NaLi2LaBr6 (R3) | ML-r2SCAN+rVV10 | vibrational Helmholtz free energy at 1000 K -489 meV atom⁻¹
PrTl8In3GaBi3Se16 (R-3m) | ML-r²SCAN | vibrational Helmholtz free energy at 1000 K -571 meV atom⁻¹
Sm2(CN2)3 (C2/m) | ML-r²SCAN | vibrational Helmholtz free energy at 1000 K -147 meV atom⁻¹
LuSc3O6 (I212121) | ML-r²SCAN | vibrational Helmholtz free energy at 1000 K -198 meV atom⁻¹
PFeIrO4 (Pnma) | ML-r2SCAN+U | vibrational Helmholtz free energy at 1000 K -187 meV atom⁻¹
Rb2TeO4 (C2/m) | ML-r²SCAN | vibrational Helmholtz free energy at 1000 K -349 meV atom⁻¹
Na2AuGe (Cmcm) | ML-r2SCAN+rVV10 | vibrational Helmholtz free energy at 1000 K -487 meV atom⁻¹
Gd9Al8SbO28 (P321) | ML-r²SCAN | vibrational Helmholtz free energy at 1000 K -196 meV atom⁻¹
Mg8B5N10Br (Imma) | ML-r²SCAN | vibrational Helmholtz free energy at 1000 K -143 meV atom⁻¹
Mg4BeSe5 (P21) | ML-r2SCAN+rVV10 | vibrational Helmholtz free energy at 1000 K -349 meV atom⁻¹
CdAlO2(OH) (P212121) | ML-r²SCAN | vibrational Helmholtz free energy at 1000 K -116 meV atom⁻¹
ordered Cs0.25Na0.75Br (I4cm) | ML-r2SCAN+rVV10 | vibrational Helmholtz free energy at 1000 K -531 meV atom⁻¹
Sc3SbTe2 (Immm) | ML-r2SCAN+rVV10 | vibrational Helmholtz free energy at 1000 K -440 meV atom⁻¹
ordered Ti0.25Hf0.75 (P2/m) | ML-r²SCAN | vibrational Helmholtz free energy at 1000 K -462 meV atom⁻¹
Ba2In2Se5 (Pnma) | ML-r2SCAN+rVV10 | vibrational Helmholtz free energy at 1000 K -502 meV atom⁻¹
Be4AlV2InCu2S7 (P1) | ML-r²SCAN | vibrational Helmholtz free energy at 1000 K -273 meV atom⁻¹
BiCd(AsO3)2 (P-1) | ML-r2SCAN+U | vibrational Helmholtz free energy at 1000 K -279 meV atom⁻¹
YbYAsPO8 (Cc) | ML-r²SCAN | vibrational Helmholtz free energy at 1000 K -188 meV atom⁻¹
LaBiAg2O2S2 (Ima2) | ML-r²SCAN | vibrational Helmholtz free energy at 1000 K -422 meV atom⁻¹
CdMnCrTe4 (Imma) | ML-r²SCAN | vibrational Helmholtz free energy at 1000 K -488 meV atom⁻¹
Pt5Cu5B2 (F-43m) | ML-r²SCAN | vibrational Helmholtz free energy at 1000 K -392 meV atom⁻¹
LiCa8TiO12 (C2/c) | ML-r2SCAN+U | vibrational Helmholtz free energy at 1000 K -244 meV atom⁻¹
CdCr2O4 (Fd-3m) | ML-r²SCAN | vibrational Helmholtz free energy at 1000 K -186 meV atom⁻¹
Lu17Al2In4WO36 (P-1) | ML-r²SCAN | vibrational Helmholtz free energy at 1000 K -244 meV atom⁻¹
SrMnIrO6 (P312) | ML-r2SCAN+U | vibrational Helmholtz free energy at 1000 K -211 meV atom⁻¹
Zn3ScGaO6 (R3m) | ML-r²SCAN | vibrational Helmholtz free energy at 1000 K -220 meV atom⁻¹
LaPtNbO6 (Pc) | ML-r2SCAN+U | vibrational Helmholtz free energy at 1000 K -226 meV atom⁻¹
LiSr2FeN2 (P42/mmc) | ML-r²SCAN | vibrational Helmholtz free energy at 1000 K -294 meV atom⁻¹
Ca2MnMoO6 (R3) | ML-r2SCAN+U | vibrational Helmholtz free energy at 1000 K -230 meV atom⁻¹
BaCaS2O8 (P21/c) | ML-r²SCAN | vibrational Helmholtz free energy at 1000 K -193 meV atom⁻¹
MgNi3O6 (Ama2) | ML-r²SCAN | vibrational Helmholtz free energy at 1000 K -152 meV atom⁻¹
MgHf(AsO4)2 (C2/m) | ML-r²SCAN | vibrational Helmholtz free energy at 1000 K -193 meV atom⁻¹